At the ML-r2SCAN with HSE06's shift level, amorphous Al₀.₅₈Si₀.₄₂O₀.₇₆₈N₀.₆₂₈ (remark: a learned potential made the glass; this method failed a lab check) shows a predicted optical gap E_opt from Tauc extrapolation of 4.96 eV.

At the ML-r2SCAN with HSE06's shift level, amorphous Ta55Se45 oxide (remark: a learned potential made the glass; this method failed a lab check) shows a predicted optical gap E_opt from Tauc extrapolation of 4.40 eV.